Neural-network predictions for possibly hypothetical materials.

compound	symmetry	case	method	lattice thermal conductivity κ_pure of isotopically pure material [W/m·K]
Ca₅MnN₅	Pbcm	at 300 K	ML-r²SCAN	3.8